Estimates from a network trained on simulations (not first-principles results).

NiAl(110) bonded to Bi2O3(−101) / ML-r2SCAN+rVV10 with HSE06 band edges / ΦBn: 1.29 eV
Mn14CaGa in Cmmm / ML-r²SCAN / free-carrier plasma frequency: 2.70 eV
HfNi2O4 in Cmmm / ML-HSE06, on the structure from r2SCAN+U / optical permittivity ε_opt: 4.20
Ge2BAs in I-42d / ML-r²SCAN / electron effective mass: 0.269 m₀